Estimates, from a fitted model

Columns: ML-estimated formation enthalpy [eV/atom]; ML-estimated average atomic volume [Å³]; ML-estimated highest Raman-active frequency [cm⁻¹]; ML-estimated bulk modulus [GPa]
P21/m LaSeO5: -2.08 14.43 923 73
C2/c BaCl2O6: -0.89 16.21 1018 27
SmTePO6: -2.55 13.56 1040 80
Ti2.6Zr2.4Sn3: -0.62 20.6 283 110
Sb20S7: -0.15 27.3 241 42
NaRh3: 0.05 14.80 264 160
Pm-3m ZrGe3: -0.50 17.90 237 100
Hg2C2O3I4: -0.53 28.4 1494 13
P-42m NaIn5Se8: -0.72 28.5 252 28
Cs0.74K0.26Cl: -2.29 35.2 137 18
V5Sn3: -0.18 16.74 297 120
CuS2H2: -0.22 14.13 2461 31
Si4Pd3: -0.44 15.20 393 150
Sc2ZnO4: -3.33 11.83 663 170
CuCo10Sn9: -0.12 16.02 292 140
Ge2Se3: -0.34 26.2 321 21